Estimated by a model fitted to DFT

Calculations on Zn on Al's site next to interstitial Mn in α-Al2O3 with estimated HSE06 (remark: shallow levels aren't counted) yield a E(0/-1) − E_VBM of 5.85 eV.

With estimated HSE06, we obtain for the Mo_Hf substitutional defect and the Ni interstitial side by side in monoclinic HfO2 (remark: shallow levels aren't counted) a ε(+1/0) − E_V of 3.3 eV.